Surrogate-model predictions

F-43m GaAs(110) on Fm-3m K2Te(111)
functional: ML-estimated r²SCAN+rVV10
work of separation: 0.2 J/m²

praseodymium bromide (11-20)/Na4OI2(001) interface
functional: ML-estimated r²SCAN+rVV10
work of separation: 0.2 J/m²

arsenic(0001)/Co2Al9(101) interface
functional: ML-estimated r²SCAN+rVV10
work of separation: 1.4 J/m²

P4/mmm TiAlN2(001) [rock salt (100)] on I4/mmm In(101)
functional: ML-estimated r²SCAN+rVV10
work of separation: 1.5 J/m²

Fm-3m Co2MnSi(110) on P6/mmm NbAu2(10-10)
functional: ML-estimated r²SCAN+rVV10
work of separation: 4 J/m²

Ti2AlC(0001)/CsS(010) interface
functional: ML-estimated r²SCAN+rVV10
remark: this method failed a lab check: work of separation
work of separation: 1.6 J/m²

tantalum diboride (10-12)/silver oxide (100) interface
functional: ML-estimated r²SCAN+rVV10
remark: this method failed a lab check: work of separation
work of separation: 4 J/m²

A15 tungsten(111)/Ba2NF(01-12) interface
functional: ML-estimated r²SCAN+rVV10
remark: this method failed a lab check: work of separation
work of separation: 1.3 J/m²

yttrium(0001) bonded to CuAl2-structured ditantalum boride (101)
functional: ML-estimated r²SCAN+rVV10
remark: this method has passed no lab check, and failed one on pairs that react
work of separation: 3.3 J/m²

Pd2Ge(10-10)/ScNi2(100) interface
functional: ML-estimated r²SCAN+rVV10
work of separation: 3.9 J/m²

tantalum trisulfide (10-2)/PtSn(10-11) interface
functional: ML-estimated r²SCAN+rVV10
work of separation: 0.9 J/m²

IrGe(001)/K2PtS2(001) interface
functional: ML-estimated r²SCAN+rVV10
remark: this method failed a lab check: work of separation
work of separation: 0.5 J/m²

Ta2Ni(110)/sodium(110) interface
functional: ML-estimated r²SCAN+rVV10
work of separation: 1.5 J/m²

Fm-3m TaC(100) on Fm-3m KCl(110)
functional: ML-estimated r²SCAN+rVV10
remark: this method failed a lab check: work of separation
work of separation: 0.5 J/m²

Ce(111) on LaInO3(001) (orthorhombic perovskite structure)
functional: ML-estimated r²SCAN+rVV10
remark: this method failed a lab check: a work of adhesion's change between two substrates
work of separation: 3.3 J/m²

P213 RhSi(111) on Fm-3m Yb(111)
functional: ML-estimated r²SCAN+rVV10
work of separation: 3.6 J/m²

copper(100)/yttrium dodecaboride (100) interface
functional: ML-estimated r²SCAN+rVV10
work of separation: 3 J/m²

P63/mmc C(0001) on P63/m Si3N4(0001)
functional: ML-estimated r²SCAN+rVV10
remark: this method failed a lab check: work of separation
work of separation: 0.3 J/m²

RuAl(110) on MoO2(−101) (tugarinovite structure)
functional: ML-estimated r²SCAN+rVV10
remark: this method has passed no lab check, and failed one on pairs that react
work of separation: 1.9 J/m²

chromium dioxide (101)/LuIr2(111) interface
functional: ML-estimated r²SCAN+rVV10
work of separation: 3.5 J/m²

Cmcm SrSn(010) on Pm-3m LaPb3(110)
functional: ML-estimated r²SCAN+rVV10
work of separation: 1.1 J/m²

indium arsenide (110)/NaInSe2(10-14) interface
functional: ML-estimated r²SCAN+rVV10
work of separation: 0.5 J/m²

Nb3S4(11-20)/Sr2PdO3(001) interface
functional: ML-estimated r²SCAN+rVV10
remark: this method failed a lab check: work of separation
work of separation: 0.5 J/m²

copper germanium telluride (010)/tantalum(100) interface
functional: ML-estimated r²SCAN+rVV10
work of separation: 3 J/m²